Output of a DFT surrogate for real and hypothetical materials (not calculations).

When an orthorhombic HfSi(210)/zircon-type YVO4(100) stack is calculated with ML-r2SCAN+rVV10 (remark: this method failed a lab check), the work of separation (WoS) is 1.24 J/m².
When a zinc-blende BeTe(111)B/zircon-type GdVO4(100) stack is calculated with ML-r2SCAN+rVV10 (remark: this method failed a lab check), the work of separation (WoS) is 0.94 J/m².
When Fd-3m LaMg2(110) on R-3m RbTbS2(10-14) is calculated with ML-r2SCAN+rVV10 (remark: this method failed a lab check), the work of separation (WoS) is 0.80 J/m².
We ran ML-r2SCAN+rVV10 on Fm-3m TiC(100) on P63/mmc YSF(0001) (remark: this method failed a lab check) and found that its work of separation (WoS) is 0.67 J/m².
When a hexagonal AlN(11-20)/fluorite ThO2(111) stack is calculated with ML-r2SCAN+rVV10 (remark: this method failed a lab check), the work of separation (WoS) is 1.97 J/m².
When a hexagonal BeO(10-10)/scheelite-type ZrGeO4(001) stack is calculated with ML-r2SCAN+rVV10 (remark: this method failed a lab check), the work of separation (WoS) is 1.06 J/m².
When a hexagonal FeSn(0001)/hexagonal MoTe2(0001) stack is calculated with ML-r2SCAN+rVV10 (remark: this method failed a lab check), the work of separation (WoS) is 0.85 J/m².
When P-3m1 SrMg2As2(10-11) on P-3m1 SrMg2Sb2(10-11), fit 2 is calculated with ML-r2SCAN+rVV10 (remark: this method failed a lab check), the work of separation (WoS) is 0.85 J/m².
When Pna21 ZnCl2(100) on P3m1 CuScS2(11-20) is calculated with ML-r2SCAN+rVV10 (remark: this method failed a lab check), the work of separation (WoS) is 0.86 J/m².
When an orthorhombic SrZrO3(001)/orthorhombic CoGe2(201) stack is calculated with ML-r2SCAN+rVV10 (remark: this method failed a lab check), the work of separation (WoS) is 1.24 J/m².
We ran ML-r2SCAN+rVV10 on a hexagonal CdSe(0001)B/hexagonal CdS(10-10) stack (remark: this method failed a lab check) and found that its work of separation (WoS) is 0.69 J/m².
When a cubic GaP(110)/tetragonal SrS2(001) stack is calculated with ML-r2SCAN+rVV10 (remark: this method failed a lab check), the work of separation (WoS) is 1.17 J/m².
We ran ML-r2SCAN+rVV10 on a hexagonal Hf(0001)/tetragonal LiOH(001) stack (remark: this method failed a lab check) and found that its work of separation (WoS) is 0.69 J/m².
We ran ML-r2SCAN+rVV10 on an orthorhombic perovskite NaMgF3(010)/tetragonal Sr4P2O(101) stack (remark: this method failed a lab check) and found that its work of separation (WoS) is 1.07 J/m².
When P4/nmm Bi2OS2(001) on F-43m ZnSe(110) is calculated with ML-r2SCAN+rVV10 (remark: this method failed a lab check), the work of separation (WoS) is 0.34 J/m².
We ran ML-r2SCAN+rVV10 on P63/m Sr3GaN3(0001) on Fm-3m CaF2(111) (remark: this method failed a lab check) and found that its work of separation (WoS) is 0.67 J/m².
We ran ML-r2SCAN+rVV10 on a zinc-blende BeTe(111)B/cubic InAs(110) stack (remark: this method failed a lab check) and found that its work of separation (WoS) is 0.74 J/m².
When a hexagonal Sc5Si3(10-10)/rhombohedral LiCoO2(0001) stack is calculated with ML-r2SCAN+rVV10 (remark: this method failed a lab check), the work of separation (WoS) is 2.43 J/m².
We ran ML-r2SCAN+rVV10 on Fm-3m Ni(111) on Pnnm FeAs2(010) (remark: this method failed a lab check) and found that its work of separation (WoS) is 2.66 J/m².
We ran ML-r2SCAN+rVV10 on a cubic CoSi(100)/cubic Rb2Te(110) stack (remark: this method failed a lab check) and found that its work of separation (WoS) is 0.83 J/m².
We ran ML-r2SCAN+rVV10 on a hexagonal La(0001)/fluorite-type PrH2(110) stack (remark: this method failed a lab check) and found that its work of separation (WoS) is 1.35 J/m².
We ran ML-r2SCAN+rVV10 on a hexagonal C(0001)/trirutile ZnSb2O6(100) stack (remark: this method failed a lab check) and found that its work of separation (WoS) is 0.34 J/m².
When a fcc Au(111)/Chevrel-phase Mo3Te4(10-11) stack is calculated with ML-r2SCAN+rVV10 (remark: this method failed a lab check), the work of separation (WoS) is 1.01 J/m².
We ran ML-r2SCAN+rVV10 on an orthorhombic PdSe2(001)/zinc-blende ZnTe(110) stack (remark: this method failed a lab check) and found that its work of separation (WoS) is 0.24 J/m².